Neural-network predictions for possibly hypothetical materials (not first-principles results):

ML-r2SCAN+rVV10 with HSE06 band edges predicts that the bct indium(001)/rhombohedral La4Ti3O12(01-12) interface (remark: this method failed a lab check) has an n-SBH of 1.03 eV.